Estimates for ideal, clean interfaces

Task: estimate the estimated r²SCAN+rVV10 result for P63/mmc Ru(10-11) on Pm-3m KMgF3(110) (remark: this method failed a lab check: work of separation).
Answer: work per unit area to separate the interface into two free surfaces 0.7 J m⁻²

Q: What does estimated r²SCAN+rVV10 give for the Fm-3m ScSb(100)/I4/m Ba2CaWO6(110) interface (remark: this method failed a lab check: work of separation)?
A: The work per unit area to separate the interface into two free surfaces is 1.4 J m⁻².

Q: What does estimated r²SCAN+rVV10 give for the P6_3/mmc Tc(10-10)/Fm-3m Co2MnSi(111) interface?
A: The work per unit area to separate the interface into two free surfaces is 4.7 J m⁻².

Task: estimate the estimated r²SCAN+rVV10 result for the Fm-3m TiC(100)/P2_1/c Ba2Bi2O5(100) interface (remark: this method failed a lab check: work of separation).
Answer: work per unit area to separate the interface into two free surfaces 0.8 J m⁻²

Q: What does estimated r²SCAN+rVV10 give for the I-4 Ti3Ge(110)/Fd-3m HfMo2(110) interface?
A: The work per unit area to separate the interface into two free surfaces is 4 J m⁻².

Q: What does estimated r²SCAN+rVV10 give for the P-6m2 WC(10-10)/I-42m V3S(110) interface?
A: The work per unit area to separate the interface into two free surfaces is 4.5 J m⁻².

Task: estimate the estimated r²SCAN+rVV10 result for the Im-3m Cr(110)/Fm-3m RbCl(110) interface (remark: this method failed a lab check: work of separation).
Answer: work per unit area to separate the interface into two free surfaces 0.6 J m⁻²

Q: What does estimated r²SCAN+rVV10 give for the P6_3/mmc Ru(10-11)/P4_2/mnm RuO2(100) interface?
A: The work per unit area to separate the interface into two free surfaces is 3.1 J m⁻².

Task: estimate the estimated r²SCAN+rVV10 result for the I-4 ZnGa2Te4(100)/Fm-3m LaP(100) interface.
Answer: work per unit area to separate the interface into two free surfaces 0.6 J m⁻²

Task: estimate the estimated r²SCAN+rVV10 result for the I4/mmm In(001)/R-3m RbSmO2(10-14) interface (remark: this method failed a lab check: work of separation).
Answer: work per unit area to separate the interface into two free surfaces 0.6 J m⁻²

Task: estimate the estimated r²SCAN+rVV10 result for the I4/mmm Y2BiO2(103)/P4_2/mnm Ti2N(210) interface.
Answer: work per unit area to separate the interface into two free surfaces 2.2 J m⁻²

Task: estimate the estimated r²SCAN+rVV10 result for the Mo2C(110)/Y(0001) interface (remark: this method has passed no lab check, and failed one on pairs that react).
Answer: reversible work per unit area to separate the interface into two free surfaces 3.6 J m⁻²

Q: What does estimated r²SCAN+rVV10 give for Pm-3m LiTl(110) on R3m Sb2TeSe2(0001) (remark: this method failed a lab check: work of separation)?
A: The work per unit area to separate the interface into two free surfaces is 0.6 J m⁻².

Task: estimate the estimated r²SCAN+rVV10 result for the P6_3/mmc LaSeF(0001)/Fm-3m Li2Se(111) interface.
Answer: work per unit area to separate the interface into two free surfaces 0.6 J m⁻²

Task: estimate the estimated r²SCAN+rVV10 result for P42/mmc PtS(101) on P-3m1 Li2CeP2(0001).
Answer: work per unit area to separate the interface into two free surfaces 1 J m⁻²

Task: estimate the estimated r²SCAN+rVV10 result for the Pm-3m LaCd(100)/Im-3m Fe(110) interface.
Answer: work per unit area to separate the interface into two free surfaces 2.9 J m⁻²